Neural-network predictions for materials that may not exist

According to ML-r2SCAN+rVV10, amorphous SiNH (atomic ratio Si:N:H = 72:14:14, density 2.498 g/cm³) (remark: a learned potential made the glass) has a formation energy of 0.0 eV/atom.
According to ML-r2SCAN+rVV10, amorphous Hf0.53Si0.29Ga0.18O1.91 (remark: a learned potential made the glass) has a formation energy of -3.2 eV/atom.
According to ML-r2SCAN, amorphous Fe0.59Ni0.34B0.07 (remark: a learned potential made the glass) has a formation energy of 0.1 eV/atom.
According to ML-r2SCAN+rVV10, amorphous Hf75W17Ge8 oxide (remark: a learned potential made the glass) has a formation energy of -3.2 eV/atom.
According to ML-r2SCAN+rVV10, amorphous Si0.74Hf0.16P0.1O2.05 (remark: a learned potential made the glass) has a formation energy of -3.0 eV/atom.
At the ML-r2SCAN+rVV10 level, amorphous Pt0.35H0.35Si0.3 (density 2.412 g/cm³) (remark: a learned potential made the glass) shows a formation energy of -0.3 eV/atom.
At the ML-r2SCAN level, amorphous zirconium-cobalt (90 at.% Zr and 10 at.% Co) (remark: a learned potential made the glass) shows a formation energy of 0.1 eV/atom.
According to ML-r2SCAN+rVV10, amorphous Hf0.44La0.3Ti0.14Al0.12O1.79 (remark: a learned potential made the glass) has a formation energy of -3.7 eV/atom.
According to ML-r2SCAN+rVV10, amorphous Si43Te25S32 (remark: a learned potential made the glass) has a formation energy of -0.2 eV/atom.
According to ML-r2SCAN+rVV10, amorphous silicon calcium oxynitride (Si0.83Ca0.17O0.483N0.898) (remark: a learned potential made the glass) has a formation energy of -1.8 eV/atom.
According to ML-r2SCAN+rVV10, amorphous SiNH (atomic ratio Si:N:H = 43:31:26, density 2.802 g/cm³) (remark: a learned potential made the glass) has a formation energy of -0.4 eV/atom.
At the ML-r2SCAN+rVV10 level, amorphous In0.29Mg0.28Zn0.23Sn0.2O1.34 (remark: a learned potential made the glass) shows a formation energy of -2.0 eV/atom.
At the ML-r2SCAN+rVV10 level, amorphous Te0.44Se0.33Si0.23 (remark: a learned potential made the glass) shows a formation energy of -0.1 eV/atom.
At the ML-r2SCAN+rVV10 level, amorphous Zr0.7Si0.15Ti0.15Ox (remark: a learned potential made the glass) shows a formation energy of -3.5 eV/atom.
According to ML-r2SCAN+rVV10, amorphous S0.43Nb0.26As0.21Al0.1 (remark: a learned potential made the glass) has a formation energy of -0.7 eV/atom.
According to ML-r2SCAN, amorphous Fe67Si16B17 (remark: a learned potential made the glass) has a formation energy of 0.0 eV/atom.
At the ML-r2SCAN+rVV10 level, amorphous Al0.57Ti0.18Hf0.16W0.09O1.81 (remark: a learned potential made the glass) shows a formation energy of -3.2 eV/atom.
According to ML-r2SCAN+rVV10, amorphous Na0.73Zn0.15Hf0.12O0.76 (remark: a learned potential made the glass) has a formation energy of -2.1 eV/atom.
At the ML-r2SCAN+rVV10 level, amorphous Ta56Ge28Ti16 oxide (remark: a learned potential made the glass) shows a formation energy of -2.7 eV/atom.
According to ML-r2SCAN+rVV10, amorphous Se0.79C0.11H0.1 (density 2.440 g/cm³) (remark: a learned potential made the glass) has a formation energy of 0.2 eV/atom.
At the ML-r2SCAN+rVV10 level, amorphous Si34Al32B21Ba13 oxynitride with 46% N (remark: a learned potential made the glass) shows a formation energy of -2.1 eV/atom.
At the ML-r2SCAN+rVV10 level, amorphous Te0.81Se0.14Sb0.05 (remark: a learned potential made the glass) shows a formation energy of 0.1 eV/atom.
At the ML-r2SCAN+rVV10 level, amorphous silicon calcium oxynitride (Si0.74Ca0.26O0.445N0.863) (remark: a learned potential made the glass) shows a formation energy of -1.8 eV/atom.
At the ML-r2SCAN+rVV10 level, amorphous silicon yttrium oxynitride (Si0.81Y0.19O1.203N0.468) (remark: a learned potential made the glass) shows a formation energy of -2.5 eV/atom.